Surrogate-model predictions

When tetragonal MoSi2(001) deposited on fcc Co(100) is calculated with ML-r2SCAN+rVV10, the work of separation per unit area is 4.1 J/m^2.
We ran ML-r2SCAN+rVV10 on orthorhombic Ca2SiO4(010) deposited on rocksaline MgMoN2(0001) and found that its work of separation per unit area is 2.2 J/m^2.
When a film of Al(111) on Sn-terminated 211 MAX-structured Ti2SnC(0001) is calculated with ML-r2SCAN+rVV10 (remark: this method has passed no lab check, and failed one on pairs that react), the interface separation energy is 1.7 J/m^2.
We ran ML-r2SCAN+rVV10 on hexagonal WC(10-10) deposited on fcc Pb(111) and found that its work of separation per unit area is 2 J/m^2.
We ran ML-r2SCAN+rVV10 on fcc Pb(100) deposited on cubic La(100) and found that its work of separation per unit area is 1.8 J/m^2.
We ran ML-r2SCAN+rVV10 on P63/mmc AlTi4N3(0001) on Pm-3n V3Ge(100) and found that its work of separation per unit area is 4.5 J/m^2.
We ran ML-r2SCAN+rVV10 on rhombohedral TlBiS2(10-14) deposited on cubic Si(100) and found that its work of separation per unit area is 1.3 J/m^2.
We ran ML-r2SCAN+rVV10 on P63/mmc Ti(10-10) on Pm-3m Sr3BiN(110) (remark: this method failed a lab check: work of separation) and found that its work of separation per unit area is 1.5 J/m^2.